Surrogate-model predictions for known or invented materials (not calculations):

When Ba3La2Y4Ge3O18 [P21/c] is calculated with ML-r²SCAN+U (remark: without LO-TO splitting), the highest zone-center phonon is 808 cm⁻¹.